At the ML-r2SCAN meta-GGA level, Sr2Rh3Ga (space group Fmmm) shows a root-mean-square Fermi velocity of 3.68 ×10⁵ m/s. At the ML-r2SCAN meta-GGA level, tetragonal V₄Ru₅Pd (space group P4/mmm) shows a root-mean-square Fermi velocity of 3.15 ×10⁵ m/s. At the ML-r2SCAN meta-GGA level, Y2Pt4GeSi3 (space group P-4m2) shows a root-mean-square Fermi velocity of 5.85 ×10⁵ m/s. At the ML-r2SCAN meta-GGA level, rhombohedral Sc₃Ta₈In (space group R3m) shows a root-mean-square Fermi velocity of 2.27 ×10⁵ m/s. At the ML-r2SCAN meta-GGA level, rhombohedral Na₃Co₁₁Ni₉Ge₄ (space group R3) shows a root-mean-square Fermi velocity of 2.37 ×10⁵ m/s. According to ML-r2SCAN meta-GGA, orthorhombic La₃Al₂Pd₉ (space group Immm) has a root-mean-square Fermi velocity of 4.49 ×10⁵ m/s. At the ML-r2SCAN meta-GGA level, rhombohedral La₃Pt₈Rh (space group R3̄m) shows a root-mean-square Fermi velocity of 3.10 ×10⁵ m/s. At the ML-r²SCAN+rVV10 level, tetragonal BaAgS₂ (space group P4/nmm) shows a root-mean-square Fermi velocity of 9.0 ×10⁵ m/s. At the ML-r2SCAN meta-GGA level, TaNi3Mg (space group C2/m) shows a root-mean-square Fermi velocity of 2.85 ×10⁵ m/s. At the ML-r2SCAN meta-GGA level, NbCo2SiPd (space group I4mm) shows a root-mean-square Fermi velocity of 3.05 ×10⁵ m/s. According to ML-r2SCAN meta-GGA, CaRhCu2 (space group Cmcm) has a root-mean-square Fermi velocity of 4.63 ×10⁵ m/s. According to ML-r2SCAN meta-GGA, orthorhombic HfPdSn₂ (space group Cmcm) has a root-mean-square Fermi velocity of 4.98 ×10⁵ m/s. According to ML-r2SCAN meta-GGA, rhombohedral Ba₄Zn₂Ga (space group R3̄m) has a root-mean-square Fermi velocity of 3.24 ×10⁵ m/s. At the ML-r2SCAN meta-GGA level, orthorhombic Zr₃Ta₃FeGa₂ (space group Imm2) shows a root-mean-square Fermi velocity of 3.16 ×10⁵ m/s. At the ML-r2SCAN meta-GGA level, orthorhombic Hf₂Cu₂P₃ (space group Immm) shows a root-mean-square Fermi velocity of 5.54 ×10⁵ m/s. At the ML-r2SCAN meta-GGA level, tetragonal FePt₂ZnC (space group P4/mmm) shows a root-mean-square Fermi velocity of 3.34 ×10⁵ m/s. At the ML-r2SCAN meta-GGA level, tetragonal BaFeGe₃ (space group I4mm) shows a root-mean-square Fermi velocity of 3.86 ×10⁵ m/s. According to ML-r2SCAN meta-GGA, cubic Y₂ScGa₃Ir₇ (space group Fm3̄m) has a root-mean-square Fermi velocity of 5.56 ×10⁵ m/s. According to ML-r2SCAN meta-GGA, orthorhombic Hf₁₂Ge₃Si (space group Pmmm) has a root-mean-square Fermi velocity of 3.12 ×10⁵ m/s. According to ML-r2SCAN meta-GGA, tetragonal Ti₂NbZnSn (space group P4/mmm) has a root-mean-square Fermi velocity of 3.33 ×10⁵ m/s. At the ML-r²SCAN+rVV10 level, monoclinic Mg₄Sb₂PN₂ (space group C2/m) shows a root-mean-square Fermi velocity of 7.42 ×10⁵ m/s. At the ML-r2SCAN meta-GGA level, tetragonal Sc₃Ga₃Ir₃Pd₅Au₃ (space group P4mm) shows a root-mean-square Fermi velocity of 4.93 ×10⁵ m/s. According to ML-r2SCAN meta-GGA, Sr2CoRhIn4 (space group Amm2) has a root-mean-square Fermi velocity of 4.25 ×10⁵ m/s. At the ML-r2SCAN meta-GGA level, hexagonal Sr₃Mg₂Nb₂ (space group P6̄2m) shows a root-mean-square Fermi velocity of 3.03 ×10⁵ m/s. At the ML-r2SCAN meta-GGA level, YCuNb11 (space group C2/m) shows a root-mean-square Fermi velocity of 2.92 ×10⁵ m/s. According to ML-r2SCAN meta-GGA, tetragonal Sc₃IrNi₂ (space group P4/mmm) has a root-mean-square Fermi velocity of 5.65 ×10⁵ m/s. According to ML-r2SCAN meta-GGA, rhombohedral Mg₃NiCu₈ (space group R3̄m) has a root-mean-square Fermi velocity of 7.22 ×10⁵ m/s. According to ML-r2SCAN meta-GGA, La2Si3NiAs4 (space group P-4m2) has a root-mean-square Fermi velocity of 5.09 ×10⁵ m/s. According to ML-r2SCAN meta-GGA, cubic NiCu₃ (space group Pm3̄m) has a root-mean-square Fermi velocity of 6.13 ×10⁵ m/s. According to ML-r2SCAN meta-GGA, CaLaPdIr (space group Amm2) has a root-mean-square Fermi velocity of 3.74 ×10⁵ m/s. According to ML-r2SCAN meta-GGA, hexagonal HfNi₂Sb₃Ru₃ (space group P6̄m2) has a root-mean-square Fermi velocity of 2.87 ×10⁵ m/s. At the ML-r2SCAN meta-GGA level, tetragonal La₂Ni₄AuGa₃ (space group P4̄m2) shows a root-mean-square Fermi velocity of 4.17 ×10⁵ m/s.